Rough figures, taken from calculations and perturbed at random.

The table lists the approximate HSE06 + spin-orbit coupling segregation energy from the bulk for S_Ge in the film at the a-Ti₀.₅₀(Si,Ge)0.50/Si₀.₅Ge₀.₅ interface (wide sample 6, site 24, coordinated by 7 Ti) as -3.12 eV.
At the approximate r²SCAN (VASP, relaxed) level, the segregation energy from the bulk for aluminum replacing silicon at site 4, surrounded by 6 Ti, 2 Ge and 2 Si, in an amorphous Ti₀.₆₂(Si,Ge)0.38 film contacting Si₀.₅Ge₀.₅ (sample 4) is -0.09 eV.
Q: What is the approximate r²SCAN (VASP, relaxed) segregation energy from the bulk for P for Si in plane 5 (site 1, with 4 Si as neighbours) at a contact of amorphous Hf0.50Si0.50 on Si, sample 2? A: about -0.17 eV.
Estimated segregation energy from the bulk for P for Si in the film (site 3, with 3 Y and 3 Si as neighbours) at a contact of amorphous Y0.33Si0.67 on Si, sample 4 (approximate HSE06 + spin-orbit coupling): about -1.26 eV.
[approximate r²SCAN (VASP, relaxed, spin orbit: False)] The segregation energy from the bulk for sample 3 of the Si₀.₅Ge₀.₅/amorphous Ti₀.₃₃(Si,Ge)0.67 junction with In in place of Si at film site 1 (neighboring atoms: 2 Ge and 2 Si) is -0.64 eV.
Estimated segregation energy from the bulk for Ga substituting for Si in plane 3 (site 3, 4 Si neighbors) at the a-Ni₀.₅₀Si₀.₅₀/Si interface, sample 4 (approximate r²SCAN (VASP, unrelaxed, k points: 4)): about -0.27 eV.
Q: What is the approximate r²SCAN (VASP, relaxed) segregation energy from the bulk for As substituting for Si in plane 4 (site 1, 4 Si neighbors) at the a-Ti₀.₅₀Si₀.₅₀/Si interface, wide sample 7? A: about -0.5 eV.
In this work, the segregation energy from the bulk for substitutional As on Si site 1 (2 Pt and 2 Si neighbors) in layer 1 of the a-Pt₀.₅₀Si₀.₅₀/Si interface (sample 2) at the approximate r²SCAN (Ansatz, on VASP's structure, spin orbit: False) level is -0.6 eV.
The approximate HSE06 + spin-orbit coupling number for the segregation energy from the bulk of Sb substituting for Si in plane 4 (site 1, 4 Si neighbors) at the a-Pt₀.₅₀Si₀.₅₀/Si interface, sample 3 is about -1.21 eV.
The segregation energy from the bulk that approximate r²SCAN (VASP, relaxed) assigns to As substituting for Si in plane 3 (site 4, 4 Si neighbors) at the a-Ti₀.₅₀Si₀.₅₀/Si interface, sample 17 is about -0.52 eV.
Next is B substituting for Si in plane 1 (site 1, 4 Si neighbors) at the a-Y₀.₃₃Si₀.₆₇/Si interface, sample 4, where approximate HSE06 + spin-orbit coupling puts the segregation energy from the bulk at about -0.40 eV.
Within the approximate r²SCAN (VASP, relaxed) approximation, the segregation energy from the bulk for Al for Si in plane 5 (site 1, with 2 Ge and 2 Si as neighbours) at a contact of amorphous Ti0.33(Si,Ge)0.67 on Si0.5Ge0.5, sample 3 takes the value -0.2 eV.
The approximate HSE06 + spin-orbit coupling prediction for the segregation energy from the bulk of Ga substituting for Si in plane 3 (site 4, 4 Si neighbors) at the a-Ti₀.₃₃Si₀.₆₇/Si interface, sample 2 is about -1.0 eV.
The segregation energy from the bulk that approximate r²SCAN (VASP, unrelaxed) assigns to Se substituting for Si in plane 1 (site 1, 4 Si neighbors) at the a-Ti₀.₃₃Si₀.₆₇/Si interface, sample 2 is -1.60 eV.
For reference, the approximate HSE06 + spin-orbit coupling segregation energy from the bulk for Ga for Si in plane 2 (site 2, with 1 Ti, 2 Ge and 2 Si as neighbours) at a contact of amorphous Ti0.50(Si,Ge)0.50 on Si0.5Ge0.5, sample 2 is -1.4 eV.
In the case of Sb for Ge in plane 4 (site 5, with 3 Ge and 1 Si as neighbours) at a contact of amorphous Ti0.50(Si,Ge)0.50 on Si0.5Ge0.5, wide sample 6, the segregation energy from the bulk from approximate HSE06 + spin-orbit coupling is -0.76 eV.
With exchange and correlation described by approximate HSE06 + spin-orbit coupling, the segregation energy from the bulk for a substitutional sulfur impurity at the a-Ti₀.₃₃(Si,Ge)0.67-on-Si₀.₅Ge₀.₅ contact (sample 4, atomic plane 4, Si site 2, first shell of 3 Ge and 1 Si) is -0.3 eV.
